{"formula": "RbCrF₆", "sg": "R3̄m, #166", "xc": "ML-r²SCAN+U", "energy separation to the next valence band of the same spin [eV]": 1.562}
{"formula": "KRb₂Ce₃Se₆", "sg": "Fdd2, #43", "xc": "ML-DFT-r2SCAN", "energy separation to the next valence band of the same spin [eV]": 0.000}